crystal & symmetry & functional & DOS(E$_{F}$) [per eV per atom] \\
\hline
NaNi$_{3}$As$_{2}$ & No. 191 & ML-DFT-r2SCAN & 0.588 \\